Predictions of a model fitted to DFT (not simulated directly)

compound; functional; remark; work of interfacial separation per unit area [J/m²]
Pd(001)/NiGe(111) interface; ML-r2SCAN+rVV10; this method failed a lab check; 3.50
Cu3Au(111)/Sc2O3(110) interface; ML-r2SCAN+rVV10; this method failed a lab check; 1.02
Au(111)/SnO2(101) interface; ML-r2SCAN+rVV10; this method failed a lab check; 1.09
Ba(110)/Ta2O5(100) interface; ML-r2SCAN+rVV10; this method failed a lab check; 1.60
Al(111)/TiSi(210) interface; ML-r2SCAN+rVV10; this method failed a lab check; 2.18
Ru(0001)/OsB2(210) interface; ML-r2SCAN+rVV10; this method failed a lab check; 4.19
Ba(110)/OsB2(210) interface; ML-r2SCAN+rVV10; this method failed a lab check; 2.46
TiN(001)/Nb-terminated NbB2(0001) interface; ML-r2SCAN+rVV10; this method failed a lab check; 3.08
CoAl(110)/Ta-terminated TaB2(0001) interface; ML-r2SCAN+rVV10; this method failed a lab check; 5.03
Ir(111)/TaN-terminated Ta2N(11−21) interface; ML-r2SCAN+rVV10; this method failed a lab check; 5.25
Cu3Au(111)/baddeleyite-type HfO2(001) interface; ML-r2SCAN+rVV10; this method failed a lab check; 1.02
Pt(111) on HfN(001) (rock salt structure); ML-r2SCAN+rVV10; this method failed a lab check; 4.50